Surrogate-model predictions

crystal  space group  system  functional  remark  result
InGaZnO4  P2/m  nearest-neighbour pair of N on the O sublattice and Sn at a site normally held by Zn, an ordered alloy  surrogate HSE06  -  energy lowering upon pairing, N_O(+2) + Sn_Zn(+2) → N_O–Sn_Zn(+4) -1.12 eV
bixbyite In2O3  -  C interstitial in charge state -2  surrogate r2SCAN  -  migration barrier 1.93 eV
germanium  -  S occupying one Ge site and interstitial Na side by side  ML-HSE06  -  binding energy (positive if they attract) (S_Ge(0) + Na_i(+1) → S_Ge–Na_i(+1)) 0.63 eV
hafnon, HfSiO4  -  P_Si substitution paired with selenium at an oxygen site  ML-HSE06  shallow levels aren't counted  E_C − ε(-1/-3) 0.94 eV
polar orthorhombic HfO2  -  1NN complex of S at a site normally held by O with Mo at a site normally held by Hf  surrogate HSE06  -  binding energy associated with Mo_Hf(-2) + S_O(0) → Mo_Hf–S_O(-2) 1.08 eV
fluorite CeO2  -  1NN complex of the P_Ce substitutional defect with Lu on the Ce sublattice  surrogate HSE06  shallow levels aren't counted  +1/0 ionization level above the VBM 0.85 eV
alpha-quartz SiO2  P3221  complex of a N atom occupying an O site and a N_i interstitial  estimated HSE06  shallow levels aren't counted  +1/0 transition level relative to the CBM (downward) 5.04 eV
α-Al2O3  -  interstitial Ni next to interstitial O  ML-predicted HSE06  -  energy lowering upon pairing, Ni_i(+2) + O_i(0) → Ni_i–O_i(+2) 0.53 eV